KSn2(AsO4)3 (R-3c) was studied in ML-r2SCAN shifted to the HSE06 gap, where its refractive index at 589 nm equals 1.69.

triclinic C<sub>8</sub>H<sub>14</sub>PbCl<sub>2</sub>N<sub>6</sub>O<sub>4</sub> (P-1, #2) was studied in ML-r2SCAN+rVV10 shifted to the HSE06 gap, where its refractive index at 589 nm equals 1.81.

Ba2La2Sn4O13 (C2/c) was studied in ML-r2SCAN shifted to the HSE06 gap, where its refractive index at 589 nm equals 2.00.

Within ML-r2SCAN shifted to the HSE06 gap, triclinic O4 Se1 Zn1 (P-1, #2) is found to have a refractive index at 589 nm of 1.81.

monoclinic C<sub>6</sub>H<sub>11</sub>MoO (C2/c, #15) was studied in ML-r2SCAN+rVV10 shifted to the HSE06 gap, where its refractive index at 589 nm equals 1.93.

Within ML-r2SCAN+rVV10 shifted to the HSE06 gap, HgRe2O8 (P-3m1) is found to have a refractive index at 589 nm of 2.02.

Within ML-r2SCAN+U shifted to the HSE06 gap, monoclinic Ba3 Ge4 Mn2 O14 (C2, #5) is found to have a refractive index at 589 nm of 1.87.

triclinic C<sub>12</sub>H<sub>12</sub>Cl<sub>2</sub>NiN<sub>4</sub>O<sub>10</sub> (P-1, #2) was studied in ML-r2SCAN+rVV10 shifted to the HSE06 gap, where its refractive index at 589 nm equals 1.78.

tetragonal As1 Ca1 Cd1 F1 (P4/nmm, #129) was studied in ML-r2SCAN shifted to the HSE06 gap, where its refractive index at 589 nm equals 3.35.

monoclinic Al1 Li1 O6 Si2 (C2/c, #15) was studied in ML-r2SCAN shifted to the HSE06 gap, where its refractive index at 589 nm equals 1.64.

RbK2TlBr4 (P2/m) was studied in ML-r2SCAN+rVV10 shifted to the HSE06 gap, where its refractive index at 589 nm equals 1.79.

Within ML-r2SCAN+rVV10 shifted to the HSE06 gap, monoclinic Na2 Pa1 Te6 Y2 (C2/m, #12) is found to have a refractive index at 589 nm of 2.73.